Machine-learning estimates, not calculations

{"compound": "tetragonal NbTe4(100)/trigonal SrMg2N2(0001)", "method": "ML-r²SCAN+rVV10", "remark": "this method failed a lab check: work of separation", "interface separation energy [J/m²]": 0.64}